Estimates, from a fitted model

For each compound: ML-estimated enthalpy of formation [eV/atom]; ML-estimated thermal conductivity [W/(m K)]; ML-estimated bulk modulus [GPa]; ML-estimated Debye temperature [kelvin]; ML-estimated volume per atom [Å^3]
TlBMo (Cmcm, orthorhombic), -0.03 20.6 139 300 14.87
GeGa3, -0.06 37.0 59 280 19.66
TlHF2, -1.7 0.74 20.4 150 15.92
FeH2SeO5, -1.1 2.87 45.0 360 10.87
Fe2BBr, -0.36 10.6 69 300 14.00
R-3c Rb4ZnCl6, -2.1 0.67 15.3 170 31.0
GaP3Se9, -0.25 1.42 17.7 170 27.2
CrCl2O2, -1.2 1.68 10.7 190 21.4
CaCuF5, -2.7 2.69 38.1 330 13.95
lithium sodium scandium chloride (Li2NaScCl6), -2.2 1.44 22.4 280 22.2
Ga2SeBr10, -0.69 0.67 9.6 130 33.6
RbNi2Mo3BrO11, -1.8 2.17 44.5 310 16.10
P6422 SGe2, -0.22 3.90 33.6 280 21.2
SrSiF6 (R-3m, rhombohedral), -3.8 3.12 63 380 11.87
MnB2O4 (P-1, triclinic), -2.6 8.8 188 750 9.00
NaIBr2, -1.0 0.66 11.7 110 35.0
zinc cadmium gallium telluride (ZnCdGa2Te5), -0.49 1.75 35.8 190 30.3
cesium oxide (CsO3), -0.68 0.85 15.9 150 21.4
PI5 (Pbcm, orthorhombic), -0.08 0.81 8.9 98 41.4
sodium strontium gold chloride (NaSr2AuCl8), -1.8 0.82 25.4 180 26.4
intermetallic Eu2Hg (I4/mcm, tetragonal), -0.46 5.3 22.4 130 35.5
RbBrO2Cl2, -0.78 0.61 11.6 140 24.9
intermetallic Zn11Mn4, -0.08 29.0 92 370 14.32
YZnB5O10 (P2_1/c, monoclinic), -2.9 5.8 178 750 8.90